1L-Bi2Se3/Co(10-10) by ML-r2SCAN+rVV10 => unrelaxed work of separation 3.24 J/m²